These calculated values have been blurred a little, so none is exact

wurtzite GaN, nearest-neighbor pair of a N interstitial and Al in place of one Ga atom by approximate HSE06 → binding energy (positive if they attract) (Al_Ga(0) + N_i(+2) → Al_Ga–N_i(+2)) 0.15 eV
Hf0.5Zr0.5O2 in hafnia's polar orthorhombic form, with Hf and Zr in alternate (001) planes, Ti in place of one Hf atom next to Y on the Hf site by approximate HSE06 → pair binding energy (Ti_Hf(0) + Y_Hf(-1) → Ti_Hf–Y_Hf(-1)) -0.63 eV
HfO2 (Pca21), extra H atom between lattice sites directly beside Y at a site normally held by Hf by approximate HSE06 → binding energy (positive if they attract) (Y_Hf(-1) + H_i(-1) → Y_Hf–H_i(-2)) 0.05 eV
bixbyite Sc2O3, one Mg atom in place of a host Sc atom directly beside Zr at a site normally held by Sc by approximate HSE06 → pair binding energy at total charge +1 0.16 eV
diamond, nearest-neighbour configuration of O substituting for C and the Be-on-C substitution by approximate HSE06 → pair binding energy for a Fermi level at the conduction band's bottom 1.87 eV
alpha-quartz SiO2 (P3221), P_Si-O_i pair by approximate HSE06 → pair binding energy at total charge 0 1.66 eV
rutile GeO2 (P42/mnm), nitrogen at an oxygen site paired with a missing oxygen atom by approximate HSE06 → binding energy associated with N_O(-1) + v_O(0) → N_O–v_O(-1) 0.38 eV
silicon, Pt replacing a Si atom beside Ge in place of one Si atom by approximate HSE06 → association energy for Ge_Si(0) + Pt_Si(+2) → Ge_Si–Pt_Si(+2) -0.35 eV
In0.5Ga0.5As, with In and Ga in alternate (001) planes (the real alloy is mostly random), complex of a Si_Ga substitution and a zinc atom occupying a gallium site by approximate HSE06 → binding energy (positive if they attract) (Fermi level at the conduction band's bottom) 0.24 eV
wurtzite ZnO, Sn-on-Zn substitution immediately neighbouring the Al_Zn substitutional defect by approximate HSE06 → binding energy (positive if they attract) (Al_Zn(+1) + Sn_Zn(+2) → Al_Zn–Sn_Zn(+3)) -0.71 eV
zinc-blende InP, complex of Be substituting for In and S substituting for P by approximate HSE06 → charge-neutral pair binding energy 1.55 eV
InGaZnO4 (P2/m), nearest-neighbor pair of a F_i interstitial and F substituting for O, an ordered alloy by approximate HSE06 (remark: F_i can rearrange into a lower defect) → binding energy (positive if they attract) (F_O(+1) + F_i(0) → F_O–F_i(+1)) 0.44 eV
zinc-blende GaAs (F-43m), Be_Ga-Ga_As complex by approximate HSE06 → binding energy (positive if they attract) (Be_Ga(-1) + Ga_As(+1) + h⁺ → Be_Ga–Ga_As(+1)) 0.2 eV
monoclinic ZrO2 (P21/c), N-on-O substitution immediately neighbouring a single Mg atom replacing Zr by approximate HSE06 → fixed-charge binding energy (q = +2) 2.99 eV
bulk hexagonal BN, C-on-N substitution in the first coordination shell of the N monovacancy by approximate HSE06 (remark: C_N–v_N(+2) has rearranged away from the named sites) → fixed-charge binding energy for C_N(+1) + v_N(+1) → C_N–v_N(+2) 0.69 eV
β-Ga2O3, Be_Ga-Ge_Ga pair by approximate HSE06 → neutral complex dissociation energy 3.8 eV
α-Al2O3, nearest-neighbor pair of C on the Al site and a C_Al substitution by approximate HSE06 → energy lowering upon pairing, C_Al(+1) + C_Al(+2) → C_Al–C_Al(+3) 1.63 eV
CaF2 (Fm-3m), F at an interstitial site next to one Y atom in place of a host Ca atom by approximate HSE06 (remark: the host may rearrange around Y_Ca–F_i(-1)) → binding energy (positive if they attract) (Y_Ca(0) + F_i(-1) → Y_Ca–F_i(-1)) -0.02 eV
SiGe, ordered as zinc blende (the real alloy is random), P_Ge substitutional defect with O at an interstitial site as its nearest neighbour by approximate HSE06 → energy lowering upon pairing, P_Ge(+1) + O_i(0) + 2 e⁻ → P_Ge–O_i(-1) 0.56 eV
diamond-cubic Ge, In-on-Ge substitution as a nearest neighbour of S on the Ge sublattice by approximate HSE06 → defect-pair binding energy for In_Ge(-1) + S_Ge(+1) → In_Ge–S_Ge(0) 1.05 eV
antiferrodistortive SrTiO3, Al occupying one Ti site directly beside one Na atom in place of a host Sr atom by approximate HSE06 (remark: sensitive to the host's soft mode; the perfect host can distort, which the reference lacks) → binding energy at E_F = the conduction band's bottom 0.14 eV
hafnon, HfSiO4, F-on-O substitution and the O vacancy on neighbouring sites by approximate HSE06 (remark: the host may rearrange around F_O(-1)) → binding energy (attraction positive) for F_O(-1) + v_O(-2) → F_O–v_O(-3) -0.26 eV
c-In2O3, Si on In's site next to a vacancy of In by approximate HSE06 (remark: the host may rearrange around Si_In–v_In(+1)) → binding energy (positive if they attract) (Fermi level at mid-gap) 1.48 eV
4H-SiC (P63mc), nearest-neighbor pair of a Mg_Si substitution and a fluorine atom occupying a carbon site by approximate HSE06 → neutral binding energy 5.61 eV